Estimates, from a fitted model

Columns: ML-estimated lattice constant a [Å]; ML-estimated bulk modulus K [GPa]; ML-estimated atomic volume [Å³]; ML-estimated Debye temperature [K]; ML-estimated thermal conductivity [W/(m K)]
zinc nickel indium selenide Zn$_{0.75}$Ni$_{0.25}$In$_{2}$Se$_{4}$ (I$\bar{4}$2m): 6.12, 39.0, 26.5, 206, 1.67
P4/nmm La3Co29Si4P10: 8.7, 170, 12.47, 426, 3.61
yttrium iron nickel silicide YFe$_{1.8}$Ni$_{0.2}$Si$_{2}$ (I4/mmm): 3.89, 133, 15.27, 470, 10.5
I-43m Ce6Fe6P17: 8.3, 116, 17.03, 417, 3.53
P63/mmc H4Ru: 4.17, 65, 6.82, 461, 9.6
Fm-3m TmP: 5.59, 99, 21.8, 344, 9.6
Fm$\bar{3}$m Pb$_{0.4}$Sn$_{0.4}$In$_{0.2}$Te$_{0.99}$Se$_{0.01}$: 6.6, 38.8, 32.4, 174, 1.22
I4/mcm Eu5Ga3: 8.2, 28.4, 31.2, 169, 1.26